Estimated by a model fitted to DFT

Within surrogate HSE06 hybrid DFT, interstitial H next to interstitial K in HfZrO4 (Pc) (an ordered alloy) is found to have a pairing energy ((H_i–K_i)′ formed from H_i′ + K_i×, positive means attraction) of 0.38 eV.

Within estimated HSE06 hybrid DFT, the Cd_Zr–Lu_Zr center in monoclinic ZrO2 (P2_1/c, #14) is found to have a pairing energy ((Cd_Zr–Lu_Zr)′ formed from Cd_Zr× + Lu_Zr′, positive means attraction) of 0.5 eV.

The Se_N–K_i center in beta-Si3N4 was studied in estimated HSE06 hybrid DFT, where its pairing energy (Fermi energy at the conduction band edge, positive means attraction) equals 0.25 eV.

Within estimated HSE06 hybrid DFT, the Be_Al–Ge_Al center in alpha-Al2O3 is found to have a pairing energy ((Be_Al–Ge_Al)′′′′ formed from Be_Al′ + Ge_Al′′′, positive means attraction) of -0.85 eV.

The F_C–N_Si center in 4H-SiC was studied in estimated HSE06 hybrid DFT, where its pairing energy ((F_C–N_Si)′ formed from F_C× + N_Si′, positive means attraction) equals 3.17 eV.

Within surrogate HSE06 hybrid DFT, In on Hf's site next to interstitial N in monoclinic HfO2 (P21/c) is found to have a pairing energy (neutral pair from neutral constituents, positive means attraction) of 2.53 eV.

Within surrogate HSE06 hybrid DFT, the Vac_Hf–Vac_Si center in tetragonal HfSiO4 (I4_1/amd, #141) is found to have a pairing energy ((Vac_Hf–Vac_Si)′′ formed from Vac_Hf′′ + Vac_Si×, positive means attraction) of 1.67 eV.

The Si_Al–Te_N center in wurtzite AlN was studied in ML-estimated HSE06 hybrid DFT, where its pairing energy ((Si_Al–Te_N)× formed from Si_Al• + Te_N′, positive means attraction) equals 1.96 eV.

The Cl_O–Y_Ge center in α-quartz GeO2 (P3_121, #152) was studied in ML-estimated HSE06 hybrid DFT, where its pairing energy (neutral pair from neutral constituents, positive means attraction) equals 4.76 eV.

Within surrogate HSE06 hybrid DFT, the Mn_i–Si_i center in c-Si is found to have a pairing energy (Fermi energy at the valence band edge, positive means attraction) of 0.58 eV.

Within ML-HSE06 hybrid DFT, the Fe_Ga–Fe_Ga center in zinc-blende GaAs (F-43m, #216) is found to have a pairing energy ((Fe_Ga–Fe_Ga)× formed from Fe_Ga× + Fe_Ga×, positive means attraction) of 0.2 eV.

The Fe_Si–Cu_i center in alpha-quartz SiO2 (P3_221, #154) was studied in ML-HSE06 hybrid DFT, where its pairing energy ((Fe_Si–Cu_i)× formed from Fe_Si′ + Cu_i•, positive means attraction) equals 1.55 eV.